## YTa11Mn4N13(112) surface (P4mm, tetragonal)
ML-r²SCAN results
E_surf: 2.27 J m-2

## Cmcm zirconium disilicide (021) on a Pm-3m barium stannate (100) substrate
ML-r²SCAN+rVV10 results
remark: this method failed a lab check
ideal work of separation: 2.06 J m-2

## ScPt6Al (P4/mmm)
ML-r²SCAN results
formation enthalpy: -0.92 eV atom⁻¹

## titanium ditelluride/molybdenum diselenide monolayer
ML-r²SCAN+rVV10 with HSE06 band edges results
remark: this method failed a lab check
n-SBH: 1.15 eV

## GeSiTeS glass (atomic ratio Ge:Si:Te:S = 59:8:26:7)
ML-r²SCAN+rVV10 results
remark: a learned potential made the glass
mass density (ρ): 4.98 g/cc

## Ce3Zn4Si2Ir9 (P-1)
ML-r²SCAN results
rigidity modulus: 74 GPa

## Hf4Zn3Ga (Pmmm, orthorhombic), Ga–Zn exchange defect, charge: 0
ML-r²SCAN results
formation energy of a pair of neighbouring anti-site defects: -0.08 eV

## La2MnZrO6 (Fm-3m, cubic)
ML-HSE results
electronic dielectric constant: 4.47